Task: estimate the ML-r2SCAN result for AgPt2Mg8 (Imm2, No. 44).
Answer: electron-phonon resistivity at 300 K 10 μΩ cm

Task: estimate the ML-r2SCAN result for AlRe on a-Al2O3 (remark: a learned potential made the glass; this method failed a lab check).
Answer: effective gate work function φm,eff 3.8 eV